Values estimated by a neural network for known or invented materials (not first-principles results)

Task: estimate the ML-r2SCAN+rVV10 result for Si$_3$As$_4$ [P$\bar{4}$3m] (remark: without LO-TO splitting).
Answer: highest optical phonon frequency at Γ 433 cm^-1

Task: estimate the ML-r²SCAN result for Ba5Ga6Si2WO21 [P1].
Answer: bulk modulus B 75 GPa

Q: What does ML-r²SCAN give for the (100) surface of Fe2NiPtN [P4/mmm]?
A: The WF is 4.44 eV.

Q: What does ML-r²SCAN give for Nb$_3$CuZn$_3$ intermetallic [Imm2]?
A: The bulk modulus B is 158 GPa.

Q: What does ML-RPBE give for the (110) surface of In2Ga2Ge [P4/mbm]?
A: The chlorine adsorption energy calculated with the RPBE functional is -0.59 eV.

Task: estimate the ML-r²SCAN result for CaMg2LaPd [I4/mmm].
Answer: heat of formation -0.36 eV atom⁻¹

Q: What does ML-r²SCAN give for the (30$\bar{3}$1) surface of Ta$_4$Fe$_3$ intermetallic [P6/mmm]?
A: The WF is 4.13 eV.

Task: estimate the ML-r2SCAN+rVV10 with HSE06 band edges result for Nb$_\text{Mo}$ in tungsten molybdenum selenide W$_7$MoSe$_{16}$ [P$\bar{6}$m2] (remark: further charges may be stable).
Answer: E(-/0) - E$_{VBM}$ 0.09 eV